Task: estimate the ML-r2SCAN+rVV10 result for Cu1 S3 Y5 (space group P-62m).
Answer: total magnetic moment per atom 0.003 μB per atom